Surrogate-model predictions

Within ML-predicted r2SCAN+rVV10, Ca(001) on Ti-ended PbTiO3(100) (tetragonal perovskite structure) (remark: this method failed a lab check: a work of adhesion's change between two substrates) is found to have a work of separation of 2.61 J/m^2. tetragonal PbTiO3 (100) on antifluorite Na2O (110) was studied in ML-predicted r2SCAN+rVV10, where its work of separation equals 2.25 J/m^2.